# Approximate values from a learned model for materials that may not exist (not first-principles results)

rhombohedral Gd4Ba3O9 [No. 146] by ML-r2SCAN => mh* 5.0 m_e
monoclinic HgTeS3 (010) [No. 14], from the bulk band edges by ML-HSE06 => ionization potential (IP) 6.30 eV
LaRhTeO6 [P-31c] by ML-r2SCAN => shear modulus 55 GPa
Ta3Se4 [C2/m] by ML-r2SCAN => predicted E_gap 0.00 eV
rhombohedral HfSi6Te8 (10-14) [No. 148] by ML-r2SCAN+rVV10 => ionization potential (IP) 4.96 eV
monoclinic AlLuS3 [No. 14] by ML-HSE06 => predicted E_gap 3.56 eV
triclinic Ga2Mn3MgSr3N8 [No. 2] by ML-r2SCANh => predicted E_gap 1.15 eV
amorphous Al81Y19 oxide by ML-r2SCAN+rVV10 (remark: a learned potential made the glass) => mass density ρm 3.60 g/cm³
rhombohedral Mn9Ta2Zr [No. 166] by ML-r2SCAN => shear modulus 93 GPa
tetragonal Mg2GeSiP4 [No. 82], neutral V(Mg) center, Mg-rich by ML-r2SCAN => E_form 4.38 eV
orthorhombic Ca7SbN5 [No. 63] by ML-r2SCAN => plasma energy ħω_p 1.45 eV
LaMg3N3 [I4132], (100) surface by ML-r2SCAN => ionization potential (IP) 3.05 eV
Sr0.5Ca0.5HfO3/CaSnO3 heterojunction grown on SrTiO3(001) by an ML model of a dielectric-dependent hybrid+SOC (remark: this method failed a lab check) => valence-band offset (first layer minus the second layer) 0.38 eV
amorphous Fe0.56Al0.28Si0.16 by ML-r2SCAN (remark: a learned potential made the glass) => formation energy relative to the pure elements -0.11 eV per atom
orthorhombic Cd3LaAs3 (111) [No. 62] by ML-r2SCAN => E_surf 0.58 J m⁻²
tetragonal Pt14Pd28CuMn2Ta3 [No. 111] by ML-r2SCAN => predicted E_gap 0.00 eV
amorphous Sb38Ge36Te26 by ML-r2SCAN+rVV10 (remark: a learned potential made the glass) => Young's modulus E 35.3 GPa
trigonal Ta32ZnBa7O88 [No. 149] by ML-r2SCAN => incompressibility 124 GPa
rhombohedral CrGd3O6 [No. 148] by ML-r2SCAN+U+rVV10 => E_form -3.49 eV per atom
VN(100) contact to 1L-MoS2 by ML-r2SCAN+rVV10 => unrelaxed W_sep 0.68 J m⁻²
InP0.75Sb0.25/In0.4375Ga0.5625As0.25Sb0.75 on AlAs0.125Sb0.875(110) by ML-HSE06+SOC (remark: this method failed a lab check) => valence-band offset (first layer minus the second layer) -0.53 eV
Hg8Sb [Cmc21] by ML-r2SCAN+rVV10 => E_form 0.05 eV per atom
orthorhombic Co2FeTc [No. 63] by ML-r2SCAN => E_form 0.10 eV per atom
Tl3Nb/a-HfO2 interface by ML-r2SCAN (remark: a learned potential made the glass; this method failed a lab check) => eWF 3.87 eV